Estimates for ideal, clean interfaces

| Compound | Method | Remark | Work of separation [J/m²] |
|---|---|---|---|
| hexagonal BeO (10-10) with a cubic HfB12 (111) overlayer | estimated r2SCAN+rVV10 | this method failed a lab check: work of separation | 1.94 |
| B-ended MgB2 (0001)/Ta (110) interface | estimated r2SCAN+rVV10 | this method has passed no lab check, and failed one on pairs that react | 7.63 |
| cubic Ag (111) with a cubic Co (111) overlayer | estimated r2SCAN+rVV10 | - | 2.69 |
| tetragonal Gd2BiO2 (101) with a cubic Al (100) overlayer | estimated r2SCAN+rVV10 | - | 1.02 |